Estimated by a model fitted to DFT

| compound | symmetry | system | theory | remark | result |
|---|---|---|---|---|---|
| 4H-SiC | - | one Zn atom in place of a host Si atom directly beside a vacancy left by a missing Si atom | ML-predicted HSE06 | - | neutral binding energy 0.94 eV |
| zinc-blende GaAs | F-43m | substitutional Si on the Ga site adjacent to a single F atom replacing As | ML-predicted HSE06 | shallow levels aren't counted | +1/-1 level relative to the VBM 0.96 eV |
| monoclinic HfO2 | - | Ba on the Hf site next to a Ni_Hf substitution | ML-estimated HSE06 | shallow levels aren't counted | thermodynamic +1/0 level above the valence band 0.59 eV |
| wurtzite GaN | - | complex of a Mg_Ga substitution and a Cl_i interstitial | ML-predicted HSE06 | shallow levels aren't counted | location of ε(-1/-2) above the valence band edge 3.04 eV |
| rutile SnO2 | - | missing O atom beside a C atom occupying an O site | surrogate HSE06 | shallow levels aren't counted | ε(+2/+1) − E_V 2.24 eV |
| silicon | - | substitutional O on the Si site directly beside the Cr_i defect | ML-estimated HSE06 | - | neutral binding energy 2.16 eV |
| cubic BN | - | Be interstitial beside Ca substituting for B | surrogate HSE06 | - | binding energy with the Fermi level at the conduction band's bottom 0.94 eV |
| β-Si3N4 | - | interstitial Ta in the 0 charge state | ML-HSE06 | - | long-range migration barrier 1.06 eV |
| monoclinic ZrO2 | - | titanium at a zirconium site beside titanium on the zirconium site | ML-predicted HSE06 | - | equilibrium binding energy at the conduction band's bottom -0.31 eV |
| corundum (Al2O3) | - | Ca_Al-Fe_Al complex | ML-HSE06 | shallow levels aren't counted | -1/-2 ionization level above the VBM 4.8 eV |
| diamond | - | Co at an interstitial site next to the O-on-C substitution | ML-predicted HSE06 | - | fixed-charge binding energy (q = -1) 4.75 eV |
| InGaZnO4 | P2/m | P substituting for In adjacent to a single Lu atom replacing Ga, an ordered alloy | ML-estimated HSE06 | shallow levels aren't counted | +2/0 level relative to the VBM 2.76 eV |
| HfZrO4 | Pc | single W atom replacing Hf in the first coordination shell of the As_Zr substitutional defect, an ordered alloy | surrogate HSE06 | shallow levels aren't counted | thermodynamic -5/-6 level above the valence band 5.37 eV |
| rutile (TiO2) | - | Ga on O's site next to interstitial Cu | estimated HSE06 | shallow levels aren't counted | transition level above valence band (+1/0) 2.46 eV |
| zinc-blende GaP | - | P at a site normally held by Ga with Sr on the Ga sublattice as its nearest neighbour | estimated HSE06 | - | binding energy (positive if they attract) (Fermi level at the conduction band's bottom) 0.29 eV |
| In2O3 | Ia-3 | As interstitial in the +1 charge state, bixbyite | ML-r2SCAN | - | migration energy 1.21 eV |
| 2H-AlN | - | chlorine replacing a nitrogen atom next to yttrium substituting for aluminum | ML-HSE06 | - | energy released by the reaction Cl_N(+1) + Y_Al(0) → Cl_N–Y_Al(+1) 0.41 eV |
| ZnO | - | Pt_i, q = +2, wurtzite | ML-predicted HSE06 | - | migration barrier 1.3 eV |
| beta-Ga2O3 | - | single Ga interstitial with Ag on the Ga sublattice as its nearest neighbour | estimated HSE06 | - | binding energy of the complex formed via Ag_Ga(0) + Ga_i(+3) → Ag_Ga–Ga_i(+3) 1.02 eV |
| 2H-MoS2 | P63/mmc | In_Mo-P_S complex | estimated HSE06 | - | binding energy for all-neutral constituents 0.36 eV |
| LaAlO3 | R-3c | Fe migration by the interstitial mechanism, rhombohedral, charge 0 | surrogate HSE06 | - | rate-limiting migration barrier 1.23 eV |